Machine-learning estimates, not calculations

Q: What does ML-predicted HSE06 give for Fe substituting Be and migrating via a Be vacancy, q = -2 in BeO (wurtzite)?
A: The migration barrier is 2.13 eV.